Approximate values: calculated results with some random noise added.

For the unrelaxed work of adhesion for monolayer PtSe2 on HfTe2, the approximate r2SCAN+rVV10 value is 0.09 J m-2.
The predicted unrelaxed work of adhesion for ML WSSe (Se side down) contacted by niobium(110), using approximate r2SCAN+rVV10, is about 1.62 J m-2.
Here the unrelaxed work of adhesion for ML tungsten disulfide contacted by iridium(100) is given by approximate r2SCAN+rVV10 as 1.78 J m-2.
In the case of monolayer MoTe2 on TaS2, the unrelaxed work of adhesion from approximate r2SCAN+rVV10 is 0.17 J m-2.
For IrPt on top of a-ZrO2 (remark: a learned potential made the glass), the unrelaxed W_sep expected from approximate r2SCAN is about 1.56 J m-2.
The approximate r2SCAN prediction for the unrelaxed W_sep of Ga3Ni on top of a-SiO2 (remark: a learned potential made the glass) is 0.08 J m-2.
This section concerns monolayer ZrSe2 on Pb(110), whose unrelaxed work of adhesion in approximate r2SCAN+rVV10 is 0.2 J m-2.
System: crystalline trinickel aluminide on top of a-Al2O3, with 4.5 interfacial O atoms per nm² (remark: a learned potential made the glass); functional: approximate r2SCAN; unrelaxed W_sep: about 3.35 J m-2.
Property: unrelaxed work of adhesion; system: ML antimonene contacted by tin(100); approximate r2SCAN+rVV10 value: 0.27 J m-2.
[approximate r2SCAN] The unrelaxed W_sep for Ta3Os on top of a-Al2O3 (remark: a learned potential made the glass) is 2.8 J m-2.
Result for crystalline Pd on amorphous Al2O3 with 4.5 O/nm² between them (remark: a learned potential made the glass), approximate r2SCAN level, unrelaxed W_sep: about 1.66 J m-2.
In this work, the unrelaxed work of adhesion for ML hafnium disulfide contacted by cobalt(10-10) at the approximate r2SCAN+rVV10 level is 1.70 J m-2.
For crystalline MoZrN2 on amorphous ZrO2 with 4.5 O/nm² between them (remark: a learned potential made the glass), we find the approximate r2SCAN unrelaxed W_sep to be 4.94 J m-2.
For a system consisting of AuZr on top of a-Al2O3 (remark: a learned potential made the glass), the approximate r2SCAN unrelaxed W_sep is 1.9 J m-2.
This section concerns ML zirconium diselenide contacted by gallium(010), whose unrelaxed work of adhesion in approximate r2SCAN+rVV10 is 0.62 J m-2.
According to approximate r2SCAN, the unrelaxed W_sep for Co3Ga on top of a-Al2O3 (remark: a learned potential made the glass) equals 1.1 J m-2.
